Estimates, from a fitted model

Each compound, then its ML-estimated volume per atom [Å³]
B1 C1 Cl6 K1 (P2₁/c), 25.4
VCl2O2H6, 11.77
Cs2 O6 Se2 Zn1, 18.75
Ag1 Nd1 O4 Si1, 13.26
C₈H₆BrNTi₂, 12.17
Br2 H8 O3 Ru10, 11.15
Cl7 Fe1 Ge4 O4 Si2, 23.0
Al6 As2 Ni21, 11.58